{"compound": "ScNiP", "space_group": "Pnma", "system": "neutral Ni monovacancy, in the nickel-rich limit", "method": "ML-DFT-r2SCAN", "change of net moment [μB]": 0.00}
{"compound": "Sr₆AlSi₂O₁₂", "space_group": "C2/m", "method": "ML-DFT-r2SCAN", "Debye temperature of the mean phonon frequency [K]": 662}
{"compound": "CuH₄C₃Se₃NCl₂", "space_group": "P1", "method": "ML-r²SCAN+rVV10 shifted to the HSE06 gap", "birefringence at 589 nm": 0.87}
{"compound": "Ag₃Hg₂Ga₃Te₈", "space_group": "P4̄", "method": "ML-r²SCAN+SOC", "conduction spin splitting [meV]": 0.1}
{"compound": "ZnAu2F8", "space_group": "I-4", "method": "ML-r²SCAN shifted to the HSE06 gap", "Abbe number": 32.1}
{"compound": "Ca4OBr6", "space_group": "P63mc", "method": "ML-DFT-r2SCAN", "largest clamped film e31f [C/m²]": 0.083}
{"compound": "YBaAl", "space_group": "P6̄2m", "method": "ML-DFT-r2SCAN", "reflectance (633 nm) [%]": 53.0}
{"compound": "Cd₆Ga₁₁Cu₃Se₂S₁₈", "space_group": "I4̄", "system": "S monovacancy, in the growth regime where the defect forms most readily", "method": "ML-r²SCAN+rVV10 with HSE06 band edges", "remark": "further charges may be stable", "formation energy with Fermi level at valence band top (charge +2) [eV]": 0.46}
{"compound": "Zn₂GaNi₈Pt", "space_group": "Pnma", "method": "ML-DFT-r2SCAN", "reflectance (650 nm) [%]": 66.8}
{"compound": "ZnHfF6", "space_group": "Fm-3m", "method": "ML-DFT-HSE06", "electronic polarisability [Å³ per formula unit]": 7.7}
{"compound": "HfO(SO4)", "space_group": "C2/c", "method": "ML-DFT-r2SCAN", "distance to the next conduction band [eV]": 0.06}
{"compound": "NaAuSe₂", "space_group": "P4/mbm", "method": "ML-r²SCAN+SOC", "r2SCAN gap with the coupling [eV]": 0.78}
{"compound": "Sc₃PtAg₂", "space_group": "Cmmm", "method": "ML-DFT-r2SCAN", "lowest plasma frequency [eV]": 4.01}
{"compound": "YGaCu₈Si₃Sn₂", "space_group": "C2/m", "method": "ML-DFT-r2SCAN", "mean interband ε2 from 800 to 2500 nm": 45.1}
{"compound": "Sr₁₀Fe₃Si₂₀Pt₁₅Rh₂", "space_group": "P6̄m2", "method": "ML-DFT-r2SCAN", "reflectance (550 nm) [%]": 50.6}
{"compound": "LaB₂C", "space_group": "R3̄m", "method": "ML-DFT-r2SCAN", "lowest plasmon [eV]": 14.3}
{"compound": "Mg₂CuGa₃", "space_group": "C2/c", "method": "ML-DFT-r2SCAN", "sunlight absorbed by an opaque piece [%]": 23.3}
{"compound": "K₂BaGeTe₃O₁₀", "space_group": "P2₁/c", "method": "ML-r²SCAN+rVV10", "distance to the next valence band [eV]": 0.002}
{"compound": "BaCoSe₂", "space_group": "P4̄m2", "system": "temperature: 300 K", "method": "ML-r²SCAN+rVV10", "tunnelling percent of conductivity": 3.8}
{"compound": "Sr₃Gd₃Lu₂ScO₁₂", "space_group": "P1̄", "method": "ML-DFT-r2SCAN", "Young's modulus [GPa]": 183}
{"compound": "Ba₄Sc₂Hf₂O₁₁", "space_group": "P4/mmm", "method": "ML-DFT-r2SCAN", "estimated least direct gap with spin-orbit coupling [eV]": 3.16}
{"compound": "Al₂SiTe", "space_group": "P3̄m1", "method": "ML-DFT-r2SCAN", "elastic constant (C33) [GPa]": 30}
{"compound": "RbAcSnO₄", "space_group": "I4mm", "method": "ML-DFT-HSE06", "estimated band gap with spin-orbit coupling [eV]": 4.44}
{"compound": "LaRhGa", "space_group": "R-3", "method": "ML-DFT-r2SCAN", "permittivity at 633 nm (ε1)": 2.7}